Formula	Space group	Functional	Modulus of rigidity [GPa]
NiNdSb2As2	Cmmm, orthorhombic	ML-DFT (r2SCAN)	40
Mn2SnPtSe8	P2/m	ML-r2SCAN+rVV10	21
Zn2Nb2Sr3Te2O8	P2_1/c, monoclinic	ML-r2SCAN+rVV10	35
Na2CaMgP2O8	P2_1/c, monoclinic	ML-DFT (r2SCAN)	52
Mg13Pd	R-3, rhombohedral	ML-DFT (r2SCAN)	25
AlTiMg2B8	Pmmm, orthorhombic	ML-DFT (r2SCAN)	160
AuNb2B2	Cmmm, orthorhombic	ML-DFT (r2SCAN)	119
CaAu4Al8Si	I4/mmm	ML-DFT (r2SCAN)	46